Predictions of a model fitted to DFT:

formula	symmetry	method	bulk over shear modulus
Lu2PdO4	Cmce	ML-r2SCAN	3.19